Approximate values from a learned model for possibly hypothetical materials (not calculations)

an ML model of the study of adsorption in HSE06 (starting from r2SCAN's structures) run on Zr3BiN (space group Cmcm), (131) surface finished: HSE06-calculated hydrogen adsorption energy ΔE_H = -1.4 eV
ML-RPBE run on (21-30) W3CsTe3 surface (space group P6_3/m) finished: ΔE_H (RPBE) = 0.8 eV
ML-RPBE run on (001) Nb15Cu2Li10Rb3O50 surface (space group P2/m) finished: ΔE_O (RPBE) = 3.4 eV
an ML model of the study of adsorption in HSE06+D4 (starting from r2SCAN's structures) run on Mg5Au4Hg2 (space group I4/mmm), (001) surface finished: hydrogen adsorption energy E_ads at the HSE06-D4 level = 0.4 eV
ML-RPBE run on (101) FeScGe surface (space group Pnma) finished: ΔE_C (RPBE) = 1.7 eV
an ML model of the study of adsorption in HSE06 (starting from r2SCAN's structures) run on Sr2Ti7O16 (space group R-3), (11-23) surface finished: HSE06-calculated hydrogen adsorption energy ΔE_H = -0.1 eV
ML-RPBE run on (21-30) ZnNb3C2 surface (space group P6_3/mmc) finished: E_ads of OH (RPBE) = -1.6 eV
ML-RPBE run on (121) Al3Rh4Sn surface (space group Pmmn) finished: ΔE_O (RPBE) = -0.1 eV
ML-RPBE run on (001) Ca2WC8N8 surface (space group I4/mcm) finished: E_ads of CO (RPBE) = -0.4 eV
ML-RPBE run on (112) Al2GaCo surface (space group I4/mmm) finished: ΔE_O (RPBE) = -0.9 eV
ML-RPBE run on (110) GaFeIr2 surface (space group Fm-3m) finished: ΔE_H (RPBE) = -0.6 eV
ML-RPBE run on (001) AlMgLuO4 surface (space group C2/m) finished: ΔE_O (RPBE) = 2.6 eV
ML-RPBE run on (010) ThLu6Si4S3 surface (space group Cmmm) finished: E_ads of COOH (RPBE) = -0.9 eV
an ML model of the study of adsorption in HSE06 (starting from r2SCAN's structures) run on (110) Al2Mo3N surface (space group P4_132) finished: HSE06-calculated hydrogen adsorption energy ΔE_H = -1.0 eV
an ML model of the study of adsorption in HSE06+D4 (starting from r2SCAN's structures) run on (103) BiIr5Sc surface (space group P4/mmm) finished: hydrogen adsorption energy E_ads at the HSE06-D4 level = -1.1 eV
ML-RPBE run on (010) Ga6Fe6Ca surface (space group Immm) finished: ΔE_H (RPBE) = -0.5 eV
ML-r2SCAN run on (001) GaCo2FeN surface (space group P4/mmm) finished: r²SCAN adsorption energy of O = 0.1 eV
an ML model of the study of adsorption in HSE06+D4 (starting from r2SCAN's structures) run on (110) PtRuSb6 surface (space group C2/m) finished: hydrogen adsorption energy E_ads at the HSE06-D4 level = -0.4 eV
an ML model of the study of adsorption in HSE06+D4 (starting from r2SCAN's structures) run on (110) ZnMgC2O4 surface (space group P-1) finished: HSE06-D4 adsorption energy of CO = -0.4 eV
ML-RPBE run on Ru2Au (space group Cmcm), (001) surface finished: ΔE_H (RPBE) = 0.2 eV
ML-RPBE run on (100) Sn7Ta8V6Nb7 surface (space group Amm2) finished: ΔE_H (RPBE) = -1.0 eV
ML-RPBE run on (111) SnSr6O8 surface (space group Fm-3m) finished: ΔE_H (RPBE) = -1.0 eV
ML-RPBE run on Ba2CoGe8Ir11 (space group Pm-3m), (310) surface finished: E_ads of CO (RPBE) = -2.0 eV
an ML model of the study of adsorption in HSE06 (starting from r2SCAN+rVV10's structures) run on Pd17Sm4Se4 (space group I4/m), (001) surface finished: HSE06-calculated hydrogen adsorption energy ΔE_H = -0.6 eV